These calculated values have been blurred a little, so none is exact

## monoclinic hafnium oxide (P21/c), In–Nb defect pair (In(Hf)–Nb(Hf))
approximate HSE06 hybrid DFT results
transition level above valence band (+1/0): 0.84 eV

## cubic scandium oxide (Ia-3), Mg–Mg defect pair (Mg(Sc)–Mg(Sc))
approximate HSE06 hybrid DFT results
remark: the host may rearrange around Mg_Sc–Mg_Sc(+1); the host may rearrange around Mg_Sc(+1)
binding energy (positive if they attract) (Mg_Sc(0) + Mg_Sc(+1) → Mg_Sc–Mg_Sc(+1)): 1.45 eV

## α-Al2O3 (R-3c), Ge on Al's site next to La on Al's site
approximate HSE06 hybrid DFT results
remark: some electrons of Ge_Al–La_Al(-3) may be the host's own
transition level above valence band (-1/-3): 7.24 eV

## β-gallium oxide (C2/m), Fe–Ge defect pair (Fe(Ga)–Ge(Ga))
approximate HSE06 hybrid DFT results
binding energy (positive if they attract) (Fe_Ga(+1) + Ge_Ga(+1) → Fe_Ga–Ge_Ga(+2)): -0.32 eV

## monoclinic zirconia, H interstitial (H(i))
approximate HSE06 hybrid DFT results
transition level above valence band (+1/-1): 3.4 eV

## hexagonal boron nitride (P63/mmc), Sn interstitial migration, neutral charge state, unpaired electrons: 2
approximate r2SCAN meta-GGA results
migration barrier (within the (0 0 1) plane): 0.17 eV

## α-quartz SiO2 (P3221), Ge on Si's site next to P on Si's site
approximate HSE06 hybrid DFT results
remark: the host may rearrange around Ge_Si–P_Si(-1)
binding energy (positive if they attract) (Ge_Si(0) + P_Si(-1) → Ge_Si–P_Si(-1)): 1.01 eV

## wurtzite gallium nitride (P63mc), Fe–Zn defect pair (Fe(Ga)–Zn(Ga))
approximate HSE06 hybrid DFT results
binding energy (positive if they attract) (Fe_Ga(0) + Zn_Ga(-1) → Fe_Ga–Zn_Ga(-1)): 0.16 eV

## fluorite-type calcium fluoride (Fm-3m), B interstitial migration, 1- charge state, unpaired electrons: 2
approximate r2SCAN meta-GGA results
migration barrier (in all three dimensions): 1.36 eV

## HfSiO4 (I41/amd), Ar migration by the interstitial mechanism, zircon-type, charge 0
approximate HSE06 hybrid DFT results
migration barrier (along [0 0 1]): 0.07 eV

## bixbyite indium oxide (Ia-3), Mn interstitial migration, 2+ charge state, unpaired electrons: 5
approximate r2SCAN meta-GGA results
migration barrier (in all three dimensions): 0.9 eV

## C-type yttrium oxide, N–Si defect pair (N(O)–Si(Y))
approximate HSE06 hybrid DFT results
binding energy (positive if they attract) (N_O(+2) + Si_Y(+1) → N_O–Si_Y(+3)): 0.71 eV